At the ML-r2SCAN level, amorphous gallium-silicon-antimony-tellurium (18 at.% Ga, 52 at.% Si, 16 at.% Sb and 14 at.% Te) (remark: a learned potential made the glass) shows an ε(0) of 18.6.

At the ML-r2SCAN level, amorphous germanium-silicon-tellurium (7 at.% Ge, 26 at.% Si and 67 at.% Te) (remark: a learned potential made the glass) shows an ε(0) of 12.4.